Rough figures, taken from calculations and perturbed at random

Crystal & Symmetry & Case & Theory & Remark & Result \\
\hline
C & Fd-3m & O migration by the interstitial mechanism, diamond-cubic, charge 0 & approximate DFT-r2SCAN & - & migration barrier (in all three dimensions) 3.34 eV \\
bcc Ta & Im$\bar{3}$m, No. 229 & diffusion of the Au$_\text{Ta}$-V$_\text{Ta}$ complex & approximate DFT-r2SCAN & - & migration barrier (in all three dimensions) 1.66 eV \\
rock-salt TiC & Fm$\bar{3}$m, No. 225 & diffusion of the Pt$_\text{Ti}$-V$_\text{Ti}$ complex & approximate DFT-r2SCAN & The search reached its limit of time before it had tried every likely hop, so a lower path is likelier than usual; In r2SCAN the search met a form with two or more host atoms on other elements' sites, 3.2 eV under the path's top; The C atoms round a vacancy of Ti can bond to each other in many ways, of which a search meets only some & migration barrier (in all three dimensions) 5.97 eV \\
polar orthorhombic HfO$_2$ & Pca2$_1$, No. 29 & interstitial K (K$_\text{i}$) diffusion, charge state +1 & approximate DFT-r2SCAN & - & migration barrier (along [1 0 0]) 1.69 eV \\
Al2O3 & R-3c & Ga migration by the vacancy mechanism, corundum, on Al's site, paired with a vacancy of Al, charge -3 & approximate DFT-HSE06 & - & migration barrier (in all three dimensions) 2.81 eV \\
ordered ferroelectric HfZrO$_4$ & Pc, No. 7 & interstitial Ti (Ti$_\text{i}$) diffusion, charge state +4 & approximate DFT-r2SCAN & The lowest form's or the saddle's largest moves, in the smaller cell and then in HSE06, add up to over 0.8 Å, so HSE06's value is less sure & migration barrier (along [1 0 0]) 2.44 eV \\
β-Ga$_2$O$_3$ & C2/m, No. 12 & diffusion of the Si$_\text{Ga}$-V$_\text{Ga}$ complex, charge state -2 & approximate DFT-HSE06 & r2SCAN's barrier changed by +0.40 eV from the smaller supercell to the larger, so it may not be converged in the cell's size & migration barrier (within the (1 0 0) plane) 2.85 eV \\
AlN & P63mc & C migration by the vacancy mechanism, wurtzite, on N's site, paired with a vacancy of N, charge +2 & approximate DFT-r2SCAN & - & migration barrier (within the (0 0 1) plane) 2.97 eV \\
fluorite-type CaF$_2$ & Fm$\bar{3}$m, No. 225 & interstitial Li (Li$_\text{i}$) diffusion, charge state +1 & approximate DFT-r2SCAN & - & migration barrier (in all three dimensions) 1.03 eV \\
zircon-type HfSiO$_4$ & I4$_1$/amd, No. 141 & interstitial P (P$_\text{i}$) diffusion, charge state +5 & approximate DFT-r2SCAN & r2SCAN's barrier changed by -0.31 eV from the smaller supercell to the larger, so it may not be converged in the cell's size; In r2SCAN a form with the displaced host atom further from the guest, or the host further rearranged, lies up to 0.6 eV below the lowest compact form & migration barrier (along [0 0 1]) 1.46 eV \\
orthorhombic NiSi & Pnma, No. 62 & diffusion of the W$_\text{Ni}$-V$_\text{Ni}$ complex & approximate DFT-r2SCAN & - & migration barrier (along [0 1 0]) 2.29 eV \\
zircon-type ZrSiO$_4$ & I4$_1$/amd, No. 141 & interstitial Hf (Hf$_\text{i}$) diffusion, charge state +4 & approximate DFT-r2SCAN & - & migration barrier (along [0 0 1]) 1.25 eV \\
zinc-blende GaSb & F$\bar{4}$3m, No. 216 & interstitial Ni (Ni$_\text{i}$) diffusion, charge state 0 & approximate DFT-r2SCAN & - & migration barrier (in all three dimensions) 0.22 eV \\
Sc2O3 & Ia-3 & Al migration by the vacancy mechanism, bixbyite, on Sc's site, paired with a vacancy of Sc, charge -3 & approximate DFT-HSE06 & - & migration barrier (in all three dimensions) 1.88 eV \\
ZrO2 & P42/nmc & Cl migration by the interstitial mechanism, tetragonal, charge -1 & approximate DFT-r2SCAN & The r2SCAN search in the smaller supercell gave a path whose top lies 0.7 eV above this path's highest saddle in that same cell; With this defect the whole of the smaller supercell can distort from the tetragonal structure, and fall in r2SCAN by 1.8 eV; The lowest form's or the saddle's largest moves, in the smaller cell and then in HSE06, add up to over 0.8 Å, so HSE06's value is less sure & migration barrier (within the (0 0 1) plane) 0.07 eV \\
garnet Y$_3$Al$_5$O$_{12}$ & Ia$\bar{3}$d, No. 230 & interstitial S (S$_\text{i}$) diffusion, charge state +2 & approximate DFT-HSE06 & - & migration barrier (in all three dimensions) 1.35 eV \\